Compound, Theory, Remark, Young's modulus [GPa]
amorphous Ca0.8Hf0.2O1.2, ML-r2SCAN+rVV10, a learned potential made the glass, 80
"amorphous SiO2-Li2O-Al2O3 (25.7 mol% Li2O and 9.5 mol% Al2O3, balance SiO2)", ML-r2SCAN+rVV10, a learned potential made the glass, 74
amorphous Ge8Se73Si9Te10, ML-r2SCAN+rVV10, a learned potential made the glass, 13
amorphous Ta2O5-doped TiO2 (18.3 mol% Ta2O5), ML-r2SCAN+rVV10, a learned potential made the glass, 109
amorphous P12W86Y2, ML-r2SCAN, a learned potential made the glass; the modulus is about 15% above a fully relaxed glass's, 218
"amorphous Al2O3-MgO-SnO2-GeO2 (30.2 mol% SnO2, 22.1 mol% GeO2 and 16.3 mol% Al2O3, balance MgO)", ML-r2SCAN+rVV10, a learned potential made the glass, 122
amorphous Si0.73Lu0.27OxNy (N/(N+O) = 0.62), ML-r2SCAN+rVV10, a learned potential made the glass, 157
amorphous Zr59Ti41 oxide, ML-r2SCAN+rVV10, a learned potential made the glass, 134